Estimated by a model fitted to DFT

4H-silicon carbide, Mg diffusing interstitially, q=+2 by surrogate HSE => migration barrier 2.43 eV